# Neural-network predictions for possibly hypothetical materials (not first-principles results)

Q: What does ML-r2SCAN+rVV10 with HSE06 band edges give for Td-MoTe₂/1L PtSe₂ (remark: this method failed a lab check)?
A: The electron barrier is 0.81 eV.

Task: estimate the ML-r²SCAN result for BaSrRuO₄ (space group I4mm).
Answer: plasma frequency 2.52 eV